Estimated by a model fitted to DFT

| formula | functional | remark | work of separation [J/m²] |
|---|---|---|---|
| P42/nmc Nb4O5(100) on Fm-3m Ir2P(110) | ML-r2SCAN+rVV10 | - | 3.88 |
| Im-3m V(110) deposited on Pm-3m Ni3Si(111) | ML-r2SCAN+rVV10 | - | 5.1 |
| I4/mmm Sr4As2O(101) deposited on P4_2/nmc ZrO2(101) | ML-r2SCAN+rVV10 | - | 0.89 |
| R-3c Ni3C(10-14) on Fm-3m Ag(100) | ML-r2SCAN+rVV10 | - | 2.68 |
| Fm-3m TbN(100) deposited on R-3m NaErS2(10-14) | ML-r2SCAN+rVV10 | - | 1.03 |
| Im-3m Na(111) deposited on Pm-3m Ti3InN(110) | ML-r2SCAN+rVV10 | - | 1.22 |
| I4/mcm Hf2Si(001) on I4/mmm K2MgH4(001) | ML-r2SCAN+rVV10 | this method failed a lab check: work of separation | 0.61 |
| Pm-3m MgPd(100) deposited on P4_2/mnm MnF2(100) | ML-r2SCAN+rVV10 | this method failed a lab check: work of separation | 1.28 |
| F-43m BeSe(100) deposited on P4/nmm CaHCl(001) | ML-r2SCAN+rVV10 | - | 0.46 |
| I-42d SiO2(001) deposited on P-43m Cu3NbS4(100) | ML-r2SCAN+rVV10 | - | 0.78 |
| P-62m Pt2Ge(10-10) deposited on Fm-3m ZrN(100) | ML-r2SCAN+rVV10 | - | 2.64 |
| F-43m NdPdBi(110) deposited on P6_3/mmc WSe2(0001) | ML-r2SCAN+rVV10 | - | 0.53 |